Values estimated by a neural network for real and hypothetical materials.

When the (110) surface of AgCl in F-43m (from the bulk band edges) is calculated with ML-HSE, the ionization energy is 7.25 eV.